Estimated by a model fitted to DFT

YP(100) with a PtSb(10-11) overlayer
functional: ML-estimated r2SCAN+rVV10
work of separation: 1.74 J m-2